# Surrogate-model predictions

nickel disilicide (110)/single-layer titanium trisulfide junction by ML-r2SCAN+rVV10 => unrelaxed work of separation W_sep 0.56 J m⁻²
NaSiNS (space group #29) by ML-r2SCAN => effective hole mass 1.83 m_e
HfO2 (hafnium oxide) (space group #14), O vacancy hopping, ion charge: -2, path: the easiest by ML-r2SCAN on a learned potential's paths => Em 0.81 eV
PrRuGe2 (space group Cmcm), (131) surface by ML-r2SCAN => work function Φ 3.95 eV
Ba9Sr4Ti16Zn3O48 (space group #4) by ML-r2SCAN => me* 1.84 m_e
Bi2NiF11 (bismuth nickel fluoride) (space group #191) by ML-r2SCAN+U => estimated band-gap energy 0.00 eV
YGe/β-Ga2O3(010) interface by ML-r2SCAN with HSE06 band edges (remark: this method failed a lab check) => φBn 0.11 eV
Cr2AsPd4Se7 (space group #160), neutral missing Se atom, Se-rich conditions by ML-r2SCAN+rVV10 => E_f 2.09 eV
BP (space group #216), B/P site exchange, charge: 0 by ML-r2SCAN => swap energy ΔE_swap for two nearby atoms 2.97 eV
Mg2TeS (space group #8), F replacing Te by ML-r2SCAN+rVV10 with HSE06 band edges (remark: further charges may be stable) => transition level ε(+/0) measured from the VBM 2.42 eV
CdZrN2 (cadmium zirconium nitride) (space group #155) by ML-r2SCAN => me* 0.68 m_e
monolayer h-BN on Fe(100) by ML-r2SCAN+rVV10 with HSE06 band edges (remark: this method failed a lab check) => φBn 1.81 eV
LaMnNiGe2 (lanthanum manganese nickel germanide) (space group #119), (116) surface plane by ML-r2SCAN => surface energy 1.16 J m⁻²
Pd2Sn4Sb (palladium tin antimonide) (space group #166), (0001) surface plane by an ML model of the study of adsorption in HSE06 (starting from r2SCAN+rVV10's structures) => sulfur adsorption energy calculated with the HSE06 hybrid functional 0.21 eV
Ni(ClO3)2 (space group #205), calculated at 300 K by ML-r2SCAN+U => κ_lat without phonon-isotope scattering 1.91 W/m·K
stack of two AgTe2I monolayers by ML-r2SCAN+rVV10 (remark: this method failed a lab check) => reversible work of separation per unit interface area 0.316 J m⁻²
cobalt distannide/InGaAs2(001) interface by ML-r2SCAN with HSE06 band edges (remark: this method failed a lab check) => φBn -0.01 eV
MnGe2F6 (space group #14) by ML-r2SCAN+U (remark: without LO-TO splitting) => highest Γ-point phonon frequency 552 cm^-1
largely disordered Tl3Mg on amorphous Al2O3 by ML-r2SCAN (remark: a learned potential made the glass) => unrelaxed work of separation 0.91 J m⁻²
platinum(111)/single-layer germanium monosulfide junction by ML-r2SCAN+rVV10 with HSE06 band edges (remark: this method failed a lab check) => φBn 1.17 eV
P4/mbm Nb3Si2(100) on P-43m Cu3TaSe4(110), fit 2 by ML-r2SCAN+rVV10 (remark: this method failed a lab check) => work of separation (WoS) 2.05 J m⁻²
tetragonal BaZrN2(001)/cubic calcium oxide (100) junction by ML-r2SCAN+rVV10 (remark: this method failed a lab check) => work of separation (WoS) 0.56 J m⁻²
Fm-3m LuS(100) on Fm-3m Rb2SnCl6(111) by ML-r2SCAN+rVV10 (remark: this method failed a lab check) => work of separation (WoS) 1.50 J m⁻²
amorphous As4Ga32Se64 by ML-r2SCAN+D3 (remark: a learned potential made the glass) => formation energy -0.47 eV/atom